# Machine-learning estimates for real and hypothetical materials (not simulated directly)

Calculations on SiO$_2$/HfO$_2$ (amorphous, oxide dipole layer with Sc/Tc = 75/25) with ML-r²SCAN (remark: a learned potential made the glass; this method failed a lab check; the HfO2 is largely crystalline) yield a ΔVt of -0.215 V.

Calculations on Fm-3m VN(100) on Cmcm Ca3VN3(010) with ML-r2SCAN+rVV10 with HSE06 band edges (remark: this method failed a lab check) yield an electron barrier height of 0.94 eV.

With ML-r²SCAN, we obtain for a single hafnium impurity atom in cubic Ag (silver) in Fm$\bar{3}$m an E$_{sol}$ relative to the pure solute element of 0.55 eV.

With ML-HSE06+SOC, we obtain for Al0.5Ga0.5As0.625Sb0.375/Al0.125Ga0.875As0.625Sb0.375 on GaAs(001) (remark: this method failed a lab check) a hole barrier from the first layer into the second layer of -0.17 eV.